Estimated by a model fitted to DFT

According to ML-r2SCAN+rVV10, Ba3P14(010) grown on MgSe2(100) has a work of separation of 0.38 J/m².

At the ML-r2SCAN+rVV10 level, Cu(110) grown on Rb2SnCl6(111) (remark: this method failed a lab check: work of separation) shows a work of separation of 1.03 J/m².

At the ML-r2SCAN+rVV10 level, an Ag(111)/fluorite-structured PbF2(111) stack (remark: this method failed a lab check: a work of adhesion's change between two substrates) shows a work of separation of 0.57 J/m².

According to ML-r2SCAN+rVV10, Ru2Si(001) grown on Ga2Se3(010) (remark: this method failed a lab check: work of separation) has a work of separation of 2.27 J/m².